V3HfF8 [Pm-3m] by ML-DFT-r2SCAN -> plasma frequency 1.2 eV
Cu₂Sb/AlN(0001̄) stack by ML-DFT-r2SCAN -> specific interfacial energy 1.9 J/m²
CaP₄O₆ [P2₁/m, monoclinic] by ML-DFT-HSE06 -> ion-clamped dielectric constant 3.1
Rh4H6CdN8S2 [P21/c] by ML-DFT-HSE06 -> estimated energy band gap 1.9 eV